At the ML-r²SCAN+rVV10 level, a Re(0001) coating on MoSi2(101) (remark: this method failed a lab check) shows a separation work of 4.5 J m-2.